Machine-learning estimates, not calculations

cubic ZnSe, Ti replacing a Zn atom beside Si on the Se site by estimated HSE06 (remark: shallow levels aren't counted) → transition level above valence band (+1/0) 0.6 eV
zinc-blende SiGe, Ni on the Si sublattice as a nearest neighbour of P occupying one Si site, an ordered alloy by ML-estimated HSE06 (remark: shallow levels aren't counted) → 0/-1 ionization level above the VBM 0.66 eV
cuprite Cu2O, Sb substituting for Cu beside C in place of one O atom by surrogate HSE06 (remark: shallow levels aren't counted) → position of the +2/+1 level above the VBM 0.05 eV
2H-MoS2 (P63/mmc), Zr atom occupying a Mo site beside Na substituting for Mo by estimated HSE06 (remark: shallow levels aren't counted) → -2/-3 level, VBM-referenced 0.62 eV